Estimated by a model fitted to DFT

## bixbyite Sc2O3, Se on O's site next to Zn on Sc's site
ML-HSE06 results
binding energy (positive if they attract) (Se_O(+2) + Zn_Sc(+1) → Se_O–Zn_Sc(+3)): 2.65 eV

## HfZrO4 (Pc), C-on-O substitution adjacent to the As_Zr substitutional defect, an ordered alloy
ML-predicted HSE06 results
reaction energy gain for As_Zr(+1) + C_O(+2) → As_Zr–C_O(+3): 2.5 eV

## wurtzite AlN, interstitial Cl atom in the first coordination shell of one Br atom in place of a host N atom
ML-HSE06 results
binding energy in the neutral charge state: 1.98 eV

## 4H-SiC (P63mc), cobalt interstitial beside a Li_C substitution
surrogate HSE06 results
energy lowering upon pairing, Li_C(+1) + Co_i(+2) → Li_C–Co_i(+3): 0.89 eV

## θ-Al2O3, Li_Al-V_O complex
ML-HSE06 results
binding energy at E_F = the valence band's top: 0.62 eV

## α-quartz SiO2 (P3221), N_O-O_i pair
estimated HSE06 results
binding energy (positive if they attract) (between neutral defects): 2.02 eV

## beta-Si3N4 (P63/m), C_N-Fe_i pair
ML-predicted HSE06 results
binding energy (positive if they attract) (C_N(-1) + Fe_i(+1) → C_N–Fe_i(0)): 1.4 eV

## bulk 2H-MoS2, Ag substituting for Mo paired with Re at a Mo site
ML-predicted HSE06 results
fixed-charge binding energy for Ag_Mo(-1) + Re_Mo(+1) → Ag_Mo–Re_Mo(0): 0.61 eV

## bixbyite In2O3, S on O's site next to interstitial H
ML-HSE06 results
Fermi-level-dependent binding energy at mid-gap: -0.33 eV

## HfSiO4 (I41/amd), C at a Hf site beside Be substituting for Hf
surrogate HSE06 results
binding energy of the -6 complex: -1.51 eV

## HfO2 (Pca21), substitutional Na on the Hf site in the first coordination shell of a single Mg atom replacing Hf
estimated HSE06 results
binding energy associated with Mg_Hf(0) + Na_Hf(0) → Mg_Hf–Na_Hf(0): 1.44 eV

## cuprite Cu2O, Sb on the Cu site next to interstitial O
ML-HSE06 results
binding energy with pair and constituents neutral: 1.93 eV

## hexagonal La2O3, As on O's site next to interstitial N
ML-estimated HSE06 results
binding energy for As_O(+1) + N_i(+1) → As_O–N_i(+2): 1.59 eV

## zinc-blende GaAs, S substituting for As next to a Cr interstitial
surrogate HSE06 results
binding energy for S_As(+1) + Cr_i(+1) → S_As–Cr_i(+2): -0.27 eV

## m-ZrO2, Ba at a Zr site paired with substitutional Cd on the Zr sublattice
ML-predicted HSE06 results
binding energy (positive if they attract) (Fermi level at the conduction band's bottom): -0.4 eV

## anatase TiO2 (I41/amd), first-neighbour pair formed by one La atom in place of a host Ti atom and substitutional Y on the Ti site
surrogate HSE06 results
binding energy (positive if they attract) (Fermi level at the conduction band's bottom): -0.12 eV

## zinc-blende InP (F-43m), Cd on In's site next to interstitial vanadium (V, which isn't a vacancy)
surrogate HSE results
binding energy (neutral pair from neutral constituents, isolated defects minus complex): 1.85 eV

## silicon, Bi_Si substitution paired with a Ni_Si substitution
surrogate HSE06 results
pair binding energy at total charge 0: 0.62 eV

## bulk hexagonal BN, complex of Sc occupying one B site and O at an interstitial site at nearest-neighbour separation
ML-estimated HSE06 results
energy gain upon Sc_B(0) + O_i(0) → Sc_B–O_i(0): 1.36 eV

## zincite (ZnO), complex of Al in place of one Zn atom and an extra, interstitial Cu atom
surrogate HSE06 results
stabilization energy of the pair in Al_Zn(+1) + Cu_i(+1) → Al_Zn–Cu_i(+2): -0.55 eV

## zinc-blende GaSb, complex of Ta substituting for Ga and a V_Sb vacancy
estimated HSE06 results
complex binding energy for total charge -1: 0.62 eV

## zinc-blende ZnTe, one Na atom in place of a host Zn atom in the first coordination shell of a single Mg atom replacing Zn
ML-predicted HSE06 results
binding energy (positive if they attract) (Mg_Zn(0) + Na_Zn(-1) + h⁺ → Mg_Zn–Na_Zn(0)): 0.06 eV

## CuAu-I ordered InGaAs2 (P-4m2), Sc on Ga's site next to a vacancy of In, an ordered alloy
ML-predicted HSE06 results
binding energy (positive if they attract) (Sc_Ga(0) + v_In(-1) → Sc_Ga–v_In(-1)): 0.2 eV

## InGaZnO4 (P2/m), Na on the In sublattice as a nearest neighbour of Si occupying one In site, an ordered alloy
ML-predicted HSE06 results
binding energy of the pair in charge state +1: 0.77 eV

## hexagonal GaN, nearest-neighbour configuration of the Na-on-Ga substitution and Hf on the Ga sublattice
surrogate HSE06 results
energy released by the reaction Hf_Ga(+1) + Na_Ga(0) → Hf_Ga–Na_Ga(+1): 0.33 eV

## diamond (C), interstitial N atom and Pt on the C sublattice on neighbouring sites
ML-HSE06 results
stabilization energy of the pair in Pt_C(-1) + N_i(-1) → Pt_C–N_i(-2): 1.66 eV

## alpha-quartz GeO2 (P3121), complex of S in place of one O atom and Si on the Ge site
ML-predicted HSE06 results
reaction energy gain for S_O(0) + Si_Ge(0) → S_O–Si_Ge(0): -0.41 eV

## zinc-blende BAs, substitutional Li on the B site next to Si at a site normally held by As
ML-predicted HSE06 results
Fermi-level-dependent binding energy at mid-gap: -0.19 eV

## zinc-blende SiGe, Li_Ge-Pd_Si complex, an ordered alloy
ML-HSE06 results
binding energy of the neutral pair: 1.85 eV

## zinc-blende ZnS (F-43m), Si_Zn-Zr_Zn complex
ML-estimated HSE06 results
equilibrium binding energy at the conduction band's bottom: 0.52 eV

## diamond-cubic Ge (Fd-3m), vacancy left by a missing Ge atom immediately neighbouring Bi substituting for Ge
surrogate HSE06 results
energy lowering upon pairing, Bi_Ge(+1) + v_Ge(-4) → Bi_Ge–v_Ge(-3): 1.75 eV

## orthorhombic Si2N2O, complex of beryllium on the silicon site and a nitrogen atom occupying an oxygen site
surrogate HSE06 results
binding energy (positive if they attract) (Be_Si(-2) + N_O(0) → Be_Si–N_O(-2)): 0.04 eV